{"compound": "CuPd(110) on CaZrO3(001) (orthorhombic perovskite structure)", "method": "ML-r2SCAN+rVV10", "remark": "this method failed a lab check", "work of separation [J/m²]": 1.31}
{"compound": "LaCuZnAs2", "space_group": "P3m1", "system": "Zn on As's site", "method": "ML-r2SCAN with HSE06 band edges", "remark": "further charges may be stable", "transition level above valence band (0/-1) [eV]": 0.25}
{"compound": "Nd₂CuInS₅", "space_group": "Pnma, #62", "method": "ML-r²SCAN", "remark": "4f levels left out", "estimated band gap [eV]": 1.08}
{"compound": "MgCa2SnSe4", "space_group": "C2/c", "method": "ML-r²SCAN", "shear modulus [GPa]": 33.2}
{"compound": "InAs₁₋ₓPₓ (x = 0.6875)/In₀.₅₆₂₅Al₀.₃₇₅Ga₀.₀₆₂₅As₀.₆₂₅P₀.₃₇₅ heterostructure (substrate: InAs(001))", "method": "ML-HSE06 + spin-orbit coupling", "remark": "this method failed a lab check", "hole barrier from the first layer into the second [eV]": -0.04}
{"compound": "Cs2Li4O3", "space_group": "I4/mmm", "method": "ML-r²SCAN", "hole mass [m_e]": 4.0}
{"compound": "monolayer PtTe2 on RuAl(110)", "method": "ML-r2SCAN+rVV10", "unrelaxed work of separation [J/m²]": 1.86}
{"compound": "Cd₃PdS₄", "space_group": "P-43m, #215", "system": "cadmium–palladium anti-site defect pair, charge: 0", "method": "ML-r²SCAN", "energy to exchange two nearby atoms [eV]": -0.11}
{"compound": "amorphous Si61B39 oxynitride with 20% N", "method": "ML-r2SCAN+rVV10", "remark": "a learned potential made the glass", "Young's modulus [GPa]": 68}
{"compound": "β-Al₀.₇₅In₀.₅Ga₀.₇₅O₃/β-(AlₓGa₁₋ₓ)₂O₃ (x = 0.125) heterostructure (substrate: β-Al₀.₂₅In₀.₂₅Ga₁.₅O₃(010))", "method": "an ML model of a dielectric-dependent hybrid + spin-orbit coupling", "remark": "this method failed a lab check", "electron barrier from the first layer into the second [eV]": 0.22}
{"compound": "YScO₃", "space_group": "Ibca, #73", "system": "arsenic substituting for oxygen (As_O)", "method": "ML-HSE06", "remark": "further charges may be stable", "transition level above valence band (+1/0) [eV]": 3.02}
{"compound": "Ge₁₋ₓSnₓ (x = 0.125)/In₀.₂₅Al₀.₅₆₂₅Ga₀.₁₈₇₅As₀.₈₇₅Sb₀.₁₂₅ heterostructure (substrate: GaP₀.₂₅Sb₀.₇₅(001))", "method": "ML-HSE06 + spin-orbit coupling", "remark": "this method failed a lab check", "electron barrier from the first layer into the second [eV]": 0.57}